Approximate values from a learned model for materials that may not exist (not first-principles results):

Calculations on the Si(Ga) defect in hexagonal GaSb in P6₃mc, no. 186 with ML-r2SCAN with HSE06 band edges (remark: further charges may be stable) yield an ε(0/1+) − Ev of 0.73 eV.
Calculations on the Ti(Cu) defect in monoclinic Cu₂CdGeTe₃S in Cm, no. 8 with ML-HSE06 (remark: further charges may be stable) yield an ε(0/1+) − Ev of 0.71 eV.
Calculations on the Mg(Dy) defect in rhombohedral NaDySe₂ in R3̄m, no. 166 with ML-HSE06 (remark: further charges may be stable; 4f levels left out) yield an ε(0/1+) − Ev of 0.18 eV.
Calculations on the Nᵢ defect in cubic Mg₄P₆N₁₂S in I4̄3m, no. 217 with ML-HSE06 (remark: further charges may be stable) yield an ε(0/1+) − Ev of 1.78 eV.
With ML-r2SCAN with HSE06 band edges, we obtain for the V(O) defect in rhombohedral Rb₆TeO₆ in R3̄, no. 148 (remark: further charges may be stable) an ε(0/1+) − Ev of 1.72 eV.
Calculations on the Cdᵢ defect in trigonal CaCd₇O₈ in P3m1, no. 156 with ML-DD-RSH-CAM (remark: further charges may be stable) yield an ε(0/1+) − Ev of 2.42 eV.
Calculations on the V(O) defect in monoclinic Li₃Zn₂PaO₆ in C2/m, no. 12 with ML-r2SCAN with HSE06 band edges (remark: further charges may be stable) yield an ε(0/1+) − Ev of 3.12 eV.
Calculations on the V(As) defect in orthorhombic Mn₆As₂Te₃ in Cmme, no. 67 with ML-r2SCAN+rVV10 with HSE06 band edges (remark: further charges may be stable) yield an ε(0/1+) − Ev of 0.76 eV.
With ML-HSE06, we obtain for Pm on Cu's site in Mn4Zn6Cr5Cu5Se20 in I-42m (remark: further charges may be stable; 4f levels left out) an ε(0/1+) − Ev of 1.09 eV.
With ML-r2SCAN with HSE06 band edges, we obtain for the V(O) defect in triclinic Ca₂AmAlO₆ in P1̄, no. 2 (remark: further charges may be stable) an ε(0/1+) − Ev of 2.07 eV.
Calculations on the Ta(S) defect in monoclinic Cu₃TaTeSe₂S in Cm, no. 8 with ML-r2SCAN with HSE06 band edges (remark: further charges may be stable) yield an ε(0/1+) − Ev of 0.83 eV.
With ML-r2SCAN with HSE06 band edges, we obtain for the Oᵢ defect in monoclinic Zn₂Ga₂O₅ in C2/m, no. 12 (remark: further charges may be stable) an ε(0/1+) − Ev of 0.99 eV.